# Output of a DFT surrogate

Crystal, Symmetry, Method, Estimated band gap E_g [eV]
Y3Cu4Zn2, "C2/m, monoclinic", ML-DFT (r2SCAN), 0.00